Estimates from a network trained on simulations for real and hypothetical materials (not simulated directly)

Calculations on Sr9Be6SbP9 (P21/m) (at 300 K) with ML-r2SCAN+rVV10 yield a thermal diffusivity α (lattice only) of 1.92 mm²/s.
With ML-r2SCAN+rVV10, we obtain for Ag2HgGeTeSe3 (Cm) (at 300 K) a thermal diffusivity α (lattice only) of 0.280 mm²/s.
With ML-r2SCAN+rVV10, we obtain for Li4PaTe4 (C2/m) (at 300 K) a thermal diffusivity α (lattice only) of 2.13 mm²/s.
Calculations on tetragonal Ti$_{4}$Ho$_{4}$Na$_{5}$O$_{16}$F (No. 82) (at 300 K) with ML-r²SCAN yield a thermal diffusivity α (lattice only) of 0.70 mm²/s.
Calculations on hexagonal Ba$_{4}$OF$_{6}$ (No. 186) (at 300 K) with ML-r²SCAN yield a thermal diffusivity α (lattice only) of 1.22 mm²/s.
With ML-r²SCAN, we obtain for monoclinic Sr$_{7}$Te$_{7}$MoRh$_{7}$O$_{45}$ (No. 15) (at 300 K) a thermal diffusivity α (lattice only) of 1.58 mm²/s.
With ML-r2SCAN+rVV10, we obtain for trigonal Sr$_{3}$SeTe$_{2}$ (No. 164) (at 300 K) a thermal diffusivity α (lattice only) of 5.9 mm²/s.
With ML-r²SCAN, we obtain for trigonal GaSrGeH (No. 156) (at 300 K) a thermal diffusivity α (lattice only) of 5.3 mm²/s.